Sr0.5Ca0.5TiO3/YSc0.5In0.5O3 on KNbO3(001); an ML model of a dielectric-dependent hybrid+SOC (remark: this method failed a lab check); valence band offset ΔEv (positive if lower in YSc0.5In0.5O3): 0.33 eV